KUBr₄ [C2/c] by ML-r²SCAN+U -> estimated least direct gap 0.76 eV
TaW₅Rh₂ [P4̄m2] by ML-DFT (r2SCAN) -> interband ε2 (2 eV) 36.2